{"compound": "Sr24NbV15O64", "space_group": "R3m", "method": "ML-DFT (r2SCAN)", "electron effective mass m* [mₑ]": 15.5}
{"compound": "TlUOBr4", "space_group": "C2/m", "method": "ML-r²SCAN+rVV10", "electron effective mass m* [mₑ]": 16.6}
{"compound": "CsFePO5", "space_group": "P-1", "method": "ML-r²SCAN+U", "electron effective mass m* [mₑ]": 13.4}
{"compound": "Al2(Te2O5)(TeO3)2", "space_group": "Pc", "method": "ML-DFT (r2SCAN)", "electron effective mass m* [mₑ]": 2.13}